Properties predicted by machine learning for possibly hypothetical materials

Calculations on rhombohedral NbITe2 (R3m) with ML-r2SCAN+rVV10 yield a CBM effective mass of 0.8 m_0.
With ML-r2SCAN+rVV10, we obtain for monoclinic C4H9O3CoS (Cm) a CBM effective mass of 18 m_0.
Calculations on monoclinic NaLuF4 (P2_1/m) with ML-r2SCAN meta-GGA yield a CBM effective mass of 0.6 m_0.
With ML-r2SCAN+rVV10, we obtain for triclinic Cs2CaCl3F (P-1) a CBM effective mass of 0.4 m_0.
Calculations on RbAgSeO3 (P-3m1) with ML-r2SCAN meta-GGA yield a CBM effective mass of 0.8 m_0.
With ML-r2SCAN+rVV10, we obtain for monoclinic RbKFe2O4 (C2) a CBM effective mass of 13 m_0.
With ML-r2SCAN meta-GGA, we obtain for tetragonal InZrSbO6 (P4_2nm) a CBM effective mass of 0.4 m_0.
Calculations on monoclinic Re3S4Cl (P2_1/c) with ML-r2SCAN+rVV10 yield a CBM effective mass of 2.4 m_0.
With ML-r2SCAN meta-GGA, we obtain for KNb3O8 (Pmmn) a CBM effective mass of 1.2 m_0.
Calculations on hexagonal Rb6MgTe4 (P6_3mc) with ML-r2SCAN meta-GGA yield a CBM effective mass of 0.3 m_0.
Calculations on MgTi2O2(AsO4)2 (P-1) with ML-r2SCAN meta-GGA yield a CBM effective mass of 6 m_0.
Calculations on monoclinic Cs2PtI4Cl2 (C2/m) with ML-r2SCAN meta-GGA yield a CBM effective mass of 0.6 m_0.
Calculations on trigonal AcMg2V3AsO11 (P-3) with ML-r2SCAN+U yield a CBM effective mass of 11 m_0.
With ML-r2SCAN meta-GGA, we obtain for orthorhombic SrMgZn2F8 (Cmmm) a CBM effective mass of 0.5 m_0.
With ML-r2SCAN meta-GGA, we obtain for trigonal LuLaTeO6 (P312) a CBM effective mass of 0.6 m_0.
With ML-r2SCAN+rVV10, we obtain for rhombohedral RbNaIn2Br6 (R3) a CBM effective mass of 0.7 m_0.